# Neural-network predictions for possibly hypothetical materials

* NaTaO3/SrTiO3 on SrTiO3(001): an ML model of a dielectric-dependent hybrid + SOC (remark: this method failed a lab check) CBM of the second layer relative to the first layer -0.38 eV
* NaMg2IO6 in Pnnm: ML-DFT-HSE06 static dielectric constant 8.4